crystalline Nb3Al gate electrode on HfO2, with 7 O/nm² at the interface
functional: ML-r2SCAN meta-GGA
remark: a learned potential made the glass; this method failed a lab check
Φm,eff: 3.99 eV

AgAuS2 (C2/m)
functional: ML-r²SCAN+rVV10
bulk modulus B: 44.5 GPa

LaCsO2 (10-14) surface (R-3m)
functional: ML-r2SCAN meta-GGA
IP: 3.22 eV

Sr4Mg3P4F2 (I4/mmm), carriers: holes
functional: ML-HSE06 with spin-orbit coupling where it matters, averaged at 300 K, over all directions
avg. mh* at the HSE06 level: 0.65 m_0